Predictions of a model fitted to DFT for possibly hypothetical materials (not first-principles results).

With ML-r²SCAN with HSE06 band edges, we obtain for the point defect v(As) in CdSiAsO (space group Cc) (remark: further charges may be stable) a (+/0) defect level above the top of the valence band of 0.63 eV.